{"formula": "ZrCo2 on 4H-SiC(0001)", "xc": "ML-r²SCAN", "specific interface energy γi [J/m^2]": 1.3}
{"formula": "C14H13BrO4", "sg": "P-1", "xc": "ML-r²SCAN+rVV10", "hole eff. mass [m0]": 9}